Task: estimate the ML-DFT (r2SCAN) result for non-crystalline Mg₂₅.₆Si₁₅.₅Ti₃.₁O₄₁.₈N₁₃.₉ (remark: a learned potential made the glass).
Answer: formation energy -2.44 eV/atom

Q: What does ML-DFT (r2SCAN) give for triclinic Li₂CaHS₂O₄F₂ (space group #2)?
A: The hole mass is 9.0 m_e.

Task: estimate the ML-DFT (r2SCAN) result for orthorhombic Mn₅Fe (space group #65) (remark: without LO-TO splitting).
Answer: highest zone-center phonon 267 cm⁻¹

Task: estimate the ML-r2SCAN+rVV10 result for the (100) face of monoclinic Na₂YSbO₄ (space group #12).
Answer: ionization energy 4.33 eV